At the ML-r2SCAN shifted to the HSE06 gap level, Ba2(OH)2BrCl (space group P3m1) shows a Δn(589 nm) of 0.014.